Machine-learning estimates, not calculations

Pm-3n V3Sb(111) on R-3 CrGeTe3(0001) was studied in estimated r2SCAN+rVV10 (remark: this method failed a lab check: work of separation), where its work of separation per unit area equals 2.2 J m-2. Within estimated r2SCAN+rVV10, I4/m Nb4N5(001) on Fm-3m NaBr(100) (remark: this method failed a lab check: work of separation) is found to have a work of separation per unit area of 0.51 J m-2. Within estimated r2SCAN+rVV10, P4/nmm PaAs2(001) on P63/mmc Os(0001) is found to have a work of separation per unit area of 3.07 J m-2. Im-3m Na(110) on Pm-3m CsBr(110) was studied in estimated r2SCAN+rVV10 (remark: this method failed a lab check: work of separation), where its work of separation per unit area equals 0.2 J m-2. CrB(021) covered by TaGe2(10-10) was studied in estimated r2SCAN+rVV10, where its work of separation per unit area equals 4.13 J m-2. P21/c Co2Al9(101) on R-3m NaScO2(0001) was studied in estimated r2SCAN+rVV10 (remark: this method failed a lab check: work of separation), where its work of separation per unit area equals 1.44 J m-2. Within estimated r2SCAN+rVV10, Pm-3m VRh3(111) on Pm-3m MgAg(111) is found to have a work of separation per unit area of 2.95 J m-2. LaCuOS(001) covered by HfPdSn(100) was studied in estimated r2SCAN+rVV10, where its work of separation per unit area equals 2.04 J m-2.